Estimated by a model fitted to DFT

Cmcm YGe(010) on P63/mmc Nb2GaC(0001)
functional: ML-estimated r²SCAN+rVV10
work of separation (WoS): 3.65 J/m2

hexagonal BN(0001) on Cs2PtC2(10-10)
functional: ML-estimated r²SCAN+rVV10
work of separation (WoS): 0.24 J/m2